Every entry in this file is a machine-learned estimate of what the listed functional would return, not a calculated or measured result. Some random noise has been added.

According to surrogate r²SCAN, the interfacial segregation energy (energy at the preferred interface site, taking the semiconductor interior as zero) for interstitial zinc at the interface that silicon(111) forms with Ti3Pt5 (relaxed from COD 1522192) (remark: an idealized interface) equals -1.9 eV.
Question: For an extra ruthenium atom between lattice sites at the silicon(110) face beneath a layer of cobalt monosilicide (remark: an idealized interface), what is the segregation energy (minimum dopant energy over interface sites minus its energy within the semiconductor) in surrogate r²SCAN? Answer: -3.0 eV.
Surrogate r²SCAN predicts the interfacial segregation energy for one sulfur atom in an interstitial position sitting between the niobium digermanide (CrSi2 type) film and the silicon(111) surface (remark: an idealized interface) to be about -2.2 eV.
The surrogate r²SCAN result for the segregation energy (best interface site versus semiconductor bulk, negative values favour pile-up) of a single zirconium interstitial where NiGa (CsCl type) meets silicon(001) (remark: an idealized interface) is about -2.72 eV.
The surrogate r²SCAN number for the bulk-to-interface segregation energy of an interstitial carbon atom at the junction of MgPd and silicon(111) (remark: an idealized interface) is about -1.76 eV.
Based on surrogate r²SCAN, the solute segregation energy (energy with the dopant at its preferred interface site less that with it in the semiconductor) for interstitial lithium at the interface of HfGe (FeB type) on SiGe(001) (remark: an idealized interface) is estimated at -0.6 eV.
Here the energy of segregation (dopant at the optimal interface site minus dopant in the semiconductor) for interstitial tungsten at the interface of barium monosilicide on silicon(001) (remark: an idealized interface) is given by surrogate r²SCAN as -0.9 eV.
